Estimated by a model fitted to DFT

When Cu3Au(111)/KBr(110) is calculated with ML-estimated r²SCAN+rVV10 (remark: this method failed a lab check: a work of adhesion's change between two substrates), the work of interfacial separation per unit area is 0.49 J/m^2. When cubic NiAl(110) on hexagonal ScB2(0001) is calculated with ML-estimated r²SCAN+rVV10, the interface separation energy is 4.14 J/m^2. When cubic Ir(110) on tetragonal Hf3Ge(110) is calculated with ML-estimated r²SCAN+rVV10, the interface separation energy is 6.71 J/m^2. We ran ML-estimated r²SCAN+rVV10 on face-centered cubic Rh(110) on face-centered cubic Au(100) and found that its interface separation energy is 3.27 J/m^2. When hexagonal BaNiO3(10-10) on α-Li2O(111) is calculated with ML-estimated r²SCAN+rVV10, the interface separation energy is 0.7 J/m^2. When Pt(001)/B-terminated ZrB2(0001) is calculated with ML-estimated r²SCAN+rVV10 (remark: this method has passed no lab check, and failed one on pairs that react), the work of interfacial separation per unit area is 5.03 J/m^2. We ran ML-estimated r²SCAN+rVV10 on hexagonal Zr(0001) on trigonal SrMg2Bi2(0001) (remark: this method failed a lab check: work of separation) and found that its interface separation energy is 1.66 J/m^2. We ran ML-estimated r²SCAN+rVV10 on cubic ScPt3(110) on cubic Cu3VS4(110) (remark: this method failed a lab check: work of separation) and found that its interface separation energy is 2.12 J/m^2. When tetragonal TaMoN(001) on cubic LaP(100) is calculated with ML-estimated r²SCAN+rVV10 (remark: this method failed a lab check: work of separation), the interface separation energy is 1.33 J/m^2. We ran ML-estimated r²SCAN+rVV10 on P21/m HfTe3(001) on R-3m CuGaO2(01-12) (remark: this method failed a lab check: work of separation) and found that its interface separation energy is 0.5 J/m^2. When cubic SrHg(111) on monoclinic HfSe3(001) is calculated with ML-estimated r²SCAN+rVV10 (remark: this method failed a lab check: work of separation), the interface separation energy is 1.58 J/m^2. We ran ML-estimated r²SCAN+rVV10 on C54 RuAl2(111) on rhombohedral BaGeF6(01-12) and found that its interface separation energy is 0.81 J/m^2. When P63/m Ti3Se4(11-20) on P63mc InN(10-10) is calculated with ML-estimated r²SCAN+rVV10 (remark: this method failed a lab check: work of separation), the interface separation energy is 0.95 J/m^2. We ran ML-estimated r²SCAN+rVV10 on monoclinic TiO(001) on hexagonal close-packed Os(0001) and found that its interface separation energy is 3.53 J/m^2. We ran ML-estimated r²SCAN+rVV10 on tetragonal TiAl(001) on α-Co2Si(100) and found that its interface separation energy is 5.52 J/m^2. When NaCl-type HgPo(110) on tetragonal Nb5Ge3(110) is calculated with ML-estimated r²SCAN+rVV10, the interface separation energy is 2.55 J/m^2. We ran ML-estimated r²SCAN+rVV10 on Ir(111)/Zr-terminated SrZrO3(010) (remark: this method failed a lab check: a work of adhesion's change between two substrates) and found that its work of interfacial separation per unit area is 1.59 J/m^2. When rhombohedral Zr3O(10-11) on monoclinic CoGe(100) is calculated with ML-estimated r²SCAN+rVV10, the interface separation energy is 3.69 J/m^2. We ran ML-estimated r²SCAN+rVV10 on delafossite PtCoO2(01-12) on monoclinic TaS3(10-2) and found that its interface separation energy is 0.72 J/m^2. When I-42d AgGaSe2(101) on Fdd2 Ba3P4(110) is calculated with ML-estimated r²SCAN+rVV10, the interface separation energy is 0.83 J/m^2. We ran ML-estimated r²SCAN+rVV10 on B35 CoSn(10-10) on trigonal CaCd2P2(10-11) (remark: this method failed a lab check: work of separation) and found that its interface separation energy is 1.3 J/m^2. When chalcopyrite CuBS2(101) on cubic MgS(100) is calculated with ML-estimated r²SCAN+rVV10, the interface separation energy is 0.6 J/m^2. We ran ML-estimated r²SCAN+rVV10 on Ni(111)/Ni2Si(101) (remark: this method has passed no lab check, and failed one on pairs that react) and found that its work of interfacial separation per unit area is 4.28 J/m^2. When hexagonal Ti(0001) on orthorhombic K2SO4(001) is calculated with ML-estimated r²SCAN+rVV10 (remark: this method failed a lab check: work of separation), the interface separation energy is 0.57 J/m^2.